MoS2(0001) [P6_3/mmc]/GaS(0001) [P6_3/mmc] stack by ML-r2SCAN+rVV10 with HSE06 band edges → electron barrier from the substrate into the film -0.41 eV
TiS3(001) [P2_1/m]/Ta2O5(111) [C2/c] stack by ML-r2SCAN+rVV10 with HSE06 band edges → electron barrier from the substrate into the film -1.82 eV
RbLuO2(10-14) [R-3m]/Cu2GeS3(010) [Cc] stack by ML-r2SCAN+rVV10 with HSE06 band edges → electron barrier from the substrate into the film 2.64 eV
Sr3Sn2O7(100) [Cmcm]/CuAlO2(10-10) [P6_3/mmc] stack by ML-r2SCAN+rVV10 with HSE06 band edges → electron barrier from the substrate into the film -0.38 eV
Sr3P2O8(0001) [R-3m]/PbTiO3(100) [P4mm] stack by ML-r2SCAN+rVV10 with HSE06 band edges → electron barrier from the substrate into the film 3.26 eV
BeSe(110) [F-43m]/CuInS2(110) [I-42d] stack by ML-r2SCAN+rVV10 with HSE06 band edges → electron barrier from the substrate into the film 1.72 eV
FeP2(010) [Pnnm]/LaAsTe(100) [Pnma] stack by ML-r2SCAN+rVV10 with HSE06 band edges → electron barrier from the substrate into the film -0.07 eV
Bi4Ge3O12(100) [I-43d]/Ge(100) [Fd-3m] stack by ML-r2SCAN+rVV10 with HSE06 band edges → electron barrier from the substrate into the film 1.08 eV
Ag2SO4(001) [Fddd]/ScPtSb(110) [F-43m] stack by ML-r2SCAN+rVV10 with HSE06 band edges → electron barrier from the substrate into the film -0.18 eV
Be2C(111) [Fm-3m]/Ba2ZnO3(001) [C2/c] stack by ML-r2SCAN+rVV10 with HSE06 band edges → electron barrier from the substrate into the film 0.65 eV
AlN(10-10) [P6_3mc]/MoTe2(0001) [P6_3/mmc] stack, coincidence cell 2 by ML-r2SCAN+rVV10 with HSE06 band edges → electron barrier from the substrate into the film 3.07 eV
SrN6(001) [Fddd]/LaGaO3(001) [Pnma] stack by ML-r2SCAN+rVV10 with HSE06 band edges → electron barrier from the substrate into the film -0.21 eV
F-43m AlSb(100) on C2/c Ta2O5(100) by ML-r2SCAN+rVV10 with HSE06 band edges → electron barrier from the substrate into the film 0.96 eV
I4/mmm SrO2(001) on Pa-3 MgSe2(100) by ML-r2SCAN+rVV10 with HSE06 band edges → electron barrier from the substrate into the film 1.45 eV
BaCu2Se2(100) [Pnma]/NaCl(100) [Fm-3m] stack by ML-r2SCAN+rVV10 with HSE06 band edges → electron barrier from the substrate into the film -1.37 eV
P-43m Cu3VS4(110) on Pn-3m Cu2O(110), fit 3 by ML-r2SCAN+rVV10 with HSE06 band edges → electron barrier from the substrate into the film -0.22 eV
Si(100) [Fd-3m]/GeAsSe(001) [Pnna] stack, coincidence cell 2 by ML-r2SCAN+rVV10 with HSE06 band edges → electron barrier from the substrate into the film -0.46 eV
BiFeO3(11-20) [R3c]/BaTiF6(11-20) [R-3m] stack by ML-r2SCAN+rVV10 with HSE06 band edges → electron barrier from the substrate into the film 0.35 eV
MoS2(0001) [P6_3/mmc]/RbHoSe2(0001) [R-3m] stack, coincidence cell 2 by ML-r2SCAN+rVV10 with HSE06 band edges (remark: 4f levels left out) → electron barrier from the substrate into the film -2.18 eV
BaZrO3(100) [Pm-3m]/CaCd2P2(0001) [P-3m1] stack by ML-r2SCAN+rVV10 with HSE06 band edges → electron barrier from the substrate into the film 0.39 eV
MgCl2(0001) [P-3m1]/NdN(100) [Fm-3m] stack by ML-r2SCAN+rVV10 with HSE06 band edges (remark: 4f levels left out) → electron barrier from the substrate into the film 0.70 eV
Ca2SnO4(010) [Pbam]/Ag2MoO4(111) [Fd-3m] stack by ML-r2SCAN+rVV10 with HSE06 band edges → electron barrier from the substrate into the film 0.57 eV
Pnma SnS(100) on P42/mnm SiS2(110) by ML-r2SCAN+rVV10 with HSE06 band edges → electron barrier from the substrate into the film 0.82 eV
NaI(100) [Fm-3m]/PbSe(100) [Fm-3m] stack, coincidence cell 2 by ML-r2SCAN+rVV10 with HSE06 band edges → electron barrier from the substrate into the film 2.39 eV
Li2S(111) [Fm-3m]/BaSiO3(001) [P2_12_12_1] stack by ML-r2SCAN+rVV10 with HSE06 band edges → electron barrier from the substrate into the film -0.34 eV
CaMg2N2(0001) [P-3m1]/MgAl2C2(10-11) [P-3m1] stack by ML-r2SCAN+rVV10 with HSE06 band edges → electron barrier from the substrate into the film -0.13 eV
I-43m Li3NbO4(110) on Pnma BaCO3(001) by ML-r2SCAN+rVV10 with HSE06 band edges → electron barrier from the substrate into the film -0.75 eV
SrN2O6(100) [Pa-3]/SnO2(100) [P4_2/mnm] stack by ML-r2SCAN+rVV10 with HSE06 band edges → electron barrier from the substrate into the film 2.36 eV
Sr3As4(010) [Fdd2]/KN3(100) [I4/mcm] stack by ML-r2SCAN+rVV10 with HSE06 band edges → electron barrier from the substrate into the film -1.57 eV
As2O5(101) [P2_12_12_1]/InP(111)B [F-43m] stack by ML-r2SCAN+rVV10 with HSE06 band edges → electron barrier from the substrate into the film -0.14 eV
KF(100) [Fm-3m]/CuAs2(101) [Pnnm] stack by ML-r2SCAN+rVV10 with HSE06 band edges → electron barrier from the substrate into the film 4.23 eV
Fm-3m ThO2(111) on Fd-3m Si(100) by ML-r2SCAN+rVV10 with HSE06 band edges → electron barrier from the substrate into the film 1.26 eV